TaWN (P2/m) by ML-r2SCAN+rVV10 → ΔH$_{f}$ -0.8 eV atom⁻¹
MoPt$_{2}$C$_{4}$ (Immm), Pt–Mo exchange defect, charge: 0 by ML-r2SCAN meta-GGA → close anti-site pair energy 3.0 eV
Cu on α-Ga2O3(0001) by ML-r2SCAN meta-GGA → interfacial energy σ 1.8 J/m2
C$_{9}$H$_{12}$BIO$_{5}$ (P$\bar{1}$), I–H exchange defect, charge: 0 by ML-r2SCAN meta-GGA → close anti-site pair energy 3.0 eV
La (111)/rutile-type RuO$_{2}$ (100) by ML-r2SCAN+rVV10 (remark: this method failed a lab check) → work of separation 5.0 J/m2
amorphous Sb24Si9Te52Se15 by ML-r2SCAN+D3 (remark: a learned potential made the glass) → formation energy E$_{f}$ 0.0 eV atom⁻¹
NdNiAl2 (Cmcm), (011) surface by ML-r2SCAN meta-GGA → work function φ 3.6 eV
In0.75Al0.0625Ga0.1875As/In0.8125Al0.1875As on In0.125Al0.875Sb(001) by ML-HSE06 with spin–orbit coupling (remark: this method failed a lab check) → valence band offset (In$_{0.75}$Al$_{0.0625}$Ga$_{0.1875}$As relative to In$_{0.8125}$Al$_{0.1875}$As) 0.1 eV
W$_{4}$FeB$_{4}$ (Amm2) by ML-r2SCAN meta-GGA → ΔH$_{f}$ -0.3 eV atom⁻¹
BaSi$_{2}$ (barium disilicide) (P2$_{1}$/m), vacancy on the Si sublattice by ML-r2SCAN with HSE06 band edges (remark: further charges may be stable) → charge-state transition level (0/1−) referenced to the VBM 0.9 eV
ordered Cd$_{0.5}$Zn$_{0.5}$S (Pna2$_{1}$), Pd substituting for S by ML-r2SCAN with HSE06 band edges (remark: further charges may be stable) → charge-state transition level (0/1−) referenced to the VBM 2.0 eV
Sr$_{3}$Ru$_{4}$O$_{12}$ (Im$\bar{3}$m), (100) facet by ML-r2SCAN meta-GGA → γ$_{surf}$ 1.2 J/m2
tetragonal NbAs (001)/monoclinic Bi$_{2}$O$_{3}$ (10$\bar{1}$) by ML-r2SCAN+rVV10 (remark: this method failed a lab check) → work of separation 2.9 J/m2
Sr$_{5}$B$_{4}$SeO$_{14}$ (P4/mnc) by ML-HSE06 hybrid DFT → ε$_{∞}$ 3.0
orthorhombic CaZrO$_{3}$ (010)/cubic perovskite SrGeO$_{3}$ (100) junction by ML-r2SCAN+rVV10 with HSE06 band edges → valence band offset (CaZrO$_{3}$ relative to SrGeO$_{3}$) -0.1 eV
In (001) contact to 1L-PtTe$_{2}$ by ML-r2SCAN+rVV10 with HSE06 band edges (remark: this method failed a lab check) → n-type Schottky barrier 0.7 eV
Sr$_{3}$Al$_{2}$P$_{4}$ (C2/c) by ML-r2SCAN meta-GGA → ε$_{∞}$ (r2SCAN) 7.2
Ta3SiTe2 (P63/mmc), (10-11) surface by ML-r2SCAN meta-GGA → γ$_{surf}$ 0.6 J/m2
InAl$_{2}$N$_{3}$ (Cmc2$_{1}$) by ML-r2SCAN meta-GGA (remark: without LO-TO splitting) → highest optical phonon frequency at Γ 738 1/cm
Hf2Ni on Si(001), with segregated Te by ML-r2SCAN with HSE06 band edges (remark: this method failed a lab check) → n-type Schottky barrier 0.3 eV
scheelite CaWO$_{4}$ (001)/tetragonal BaTiO$_{3}$ (110) junction by ML-r2SCAN+rVV10 with HSE06 band edges → valence band offset (CaWO$_{4}$ relative to BaTiO$_{3}$) -1.1 eV
InAlSb2 (P-4m2), interstitial Sb by ML-HSE06 hybrid DFT (remark: further charges may be stable) → charge-state transition level (1+/0) referenced to the VBM 0.5 eV
Pd$_{5}$Au$_{2}$V$_{2}$Sb (Cmmm) by ML-r2SCAN meta-GGA → bulk modulus B$_{0}$ 153 GPa
AlGa2Ni5Sn2 (P-3m1) by ML-r2SCAN meta-GGA → estimated E$_{g}$ 0.0 eV